This document contains no calculations or measurements, only machine-learned estimates of what each named method would give. Some random noise has been added.

The short answer is that the ML-estimated DFT-r2SCAN work of separation (relaxed, with the impurity staying on whichever surface gives the lower energy) for Sb(0001) deposited over nitrogen impurities at 3.6e14 cm⁻² on TaN-terminated ε-TaN-structured TaN(11-21) (remark: not checked against measurements) is about 0.1 J/m2.
With the ML-estimated DFT-HSE06 functional, the binding energy Eb (isolated defects minus complex) for neutral pair from neutral constituents for the Te_Si–Ca_Si pair in diamond cubic Si (Fd3̄m) works out to 2.6 eV.
Result for the complex formed when one silver atom in an interstitial position joins the Sb4V complex in germanium, ML-estimated DFT-HSE06 level, interstitial trapping energy (energy before capture minus energy after, neutral charge states throughout): about 1.9 eV.
Note on the LaH2/Si(111) interface with gold at an interstitial site (remark: an idealized interface): energy of segregation (dopant at the optimal interface site minus dopant in the semiconductor) with ML-estimated DFT-r2SCAN is -2.05 eV.
The relaxed adhesion energy (work per area to split the interface, minimized over which surface keeps the impurity) that ML-estimated r2SCAN+rVV10 assigns to Be(0001) on MoB2(10-14) with 8.6e14 silicon atoms per square centimetre trapped beneath the film (remark: this method has passed no lab check, and failed one on pairs that react) is 2.1 J/m2.
With ML-estimated DFT-r2SCAN, the segregation energy for the copper interstitial placed at the Ti3Sb-on-Si(100) interface (remark: an idealized interface) is -1.4 eV.
What does ML-estimated DFT-HSE06 give for the binding energy Eb (isolated defects minus complex) for neutral pair from neutral constituents of a S substitutional on As complexed with a Br substitutional on As in zincblende aluminum arsenide? 0.48 eV.
